ML-r2SCAN+rVV10 gives triclinic C₁₄H₁₄ZnN₂O₅S₂ (P1̄) a longitudinal sound speed of 3.90 km/s. ML-r2SCAN+U shifted to the HSE06 gap gives triclinic CaMoP₂O₈ (P1̄) a refractive index at 589 nm of 1.90. ML-r2SCAN+rVV10 with HSE06 band edges gives a N_Se center in orthorhombic In₂BaSe₄ (Fddd) (remark: further charges may be stable) a transition level below conduction band (0/-1) of 1.68 eV. ML-r2SCAN+U gives monoclinic CuFeZn₂O₄ (Cc) a zero point energy of 57.6 meV/atom. ML-DFT (r2SCAN) predicts that monoclinic AlInPd₆Ba₂ (C2/m) has a colour CIELAB (L*) of 77.8. ML-DFT (r2SCAN) predicts that Sr5Sn2As4P4Ir10 (C2/m) has a highest plasma frequency of 3.43 eV. ML-DFT (r2SCAN) predicts that Ca3Ni7Pt4 (C2/m) has a mean interband ε2 from 800 to 2500 nm of 46.2. ML-DFT (r2SCAN) predicts that the (4 0 1) surface plane of monoclinic PON (phosphoryl nitride) (C2/m) has a tensile surface stress averaged over directions of 0.42 N/m. ML-r2SCAN+rVV10 predicts that monoclinic Ca₂SiSe₄ (P2₁/m) has a gap slope with pressure of -61 meV/GPa. ML-r2SCAN with HSE06 band edges predicts that a Lu_Mg center in tetragonal MgBaAsF (P4/nmm) (remark: further charges may be stable) has a transition level below conduction band (+1/0) of 0.06 eV. ML-DFT (r2SCAN) predicts that La3ScFe4Si4 (P3m1) has an elastic constant (C33) of 97 GPa. ML-DFT (r2SCAN) gives Hf5TaOs4 (P4/mmm) an interband ε2 (1.5 eV) of 25.2. ML-r2SCAN+U predicts that Tl4Sn3MoO12 (I4/mmm) has a largest spin moment within a sphere of 0.78 μB. ML-r2SCAN+rVV10 gives monoclinic In₃AlSbP₃S₁₆ (C2/m) (T = 300 K) a lattice thermal conductivity in 100 nm grains of 0.74 W/(m K). ML-r2SCAN+U shifted to the HSE06 gap predicts that tetragonal Mn₄Ho₈Sr₅O₂₁ (I4/m) (remark: 4f levels left out) has an estimated onset above band gap of 0.688 eV. ML-r2SCAN+U shifted to the HSE06 gap predicts that rhombohedral Re₂CuBa₄O₁₂ (R3̄m) has an onset of direct absorption at 1 per μm of 2.94 eV.